amorphous Al73La27 oxide by ML-r²SCAN with HSE06's shift (remark: a learned potential made the glass; this method failed a lab check) -> estimated band gap energy by the Tauc method 6.09 eV
P3₁21 boron oxide (011̄1) grown on Fm3̄m PtIn₂(111) by ML-r²SCAN+rVV10 (remark: this method failed a lab check) -> interface separation energy 0.36 J m⁻²
PbHBr₂ (space group C2/m, monoclinic) by ML-r²SCAN+rVV10 -> hole effective mass 1.12 m_0
Li6GeTe (space group I41/amd) by ML-r²SCAN+rVV10 -> enthalpy of formation -0.66 eV/atom
aluminum antimonide/Al₀.₁₂₅Ga₀.₈₇₅Sb heterojunction, coherently strained to (110)-oriented GaSb by ML-HSE06 + spin-orbit coupling (remark: this method failed a lab check) -> valence-band offset (AlSb minus Al₀.₁₂₅Ga₀.₈₇₅Sb) -0.37 eV
PbZrBaO₅ (space group C2/c, monoclinic), (130)-oriented surface, from the bulk band edges by ML-DFT-r2SCAN -> ionization potential (IP) 6.15 eV
Pt₄₆Co₁₀Sc₇ (space group P4/mmm, tetragonal) by ML-DFT-r2SCAN -> modulus of elasticity in shear 92 GPa
film of a-Zr₃N₄ on ML molybdenum diselenide by ML-r²SCAN with hybrid band edges (remark: a learned potential made the glass; this method failed a lab check) -> ΔEc (Zr₃N₄ relative to MoSe₂) 0.73 eV